ML estimates.

When Ga4ZrIn5 (Pm-3m) is calculated with ML-DFT-r2SCAN, the G is 12 GPa.
When amorphous hafnium silicon lanthanum oxynitride (Si/(Hf+Si+La) = 0.32, La/(Hf+Si+La) = 0.29, N/(N+O) = 0.31) is calculated with ML-r2SCAN with HSE06's shift (remark: a learned potential made the glass; this method failed a lab check), the predicted Tauc gap is 4.0 eV.
We ran ML-r2SCAN+rVV10 with HSE06 band edges on antisite Te on the Fe sublattice in Fe3MnTe4 (Cm) (remark: further charges may be stable) and found that its donor level (+/0) above Ev is 0.5 eV.
We ran ML-r2SCAN+rVV10 on amorphous aluminum silicon boron oxynitride (Si/(Al+Si+B) = 0.24, B/(Al+Si+B) = 0.22, N/(N+O) = 0.36) (remark: a learned potential made the glass) and found that its formation energy is -2.3 eV atom⁻¹.
When SnInPdRh (F-43m) is calculated with ML-r2SCAN, from the Fermi surface, the ⟨ħω_p⟩ is 6.7 eV.
When a cubic InSb(100)/rhombohedral BaSiF6(11-20) heterostructure is calculated with ML-r2SCAN+rVV10 with HSE06 band edges, the valence-band offset (film minus the substrate) is 6.2 eV.
When the (115) surface of GaTeI (P21/m) is calculated with ML-DFT-r2SCAN, the ionization potential (IP) is 5.8 eV.
When AgPt2F6 (P-1) is calculated with ML-DFT-HSE06, the clamped-ion dielectric permittivity ε(∞) is 4.8.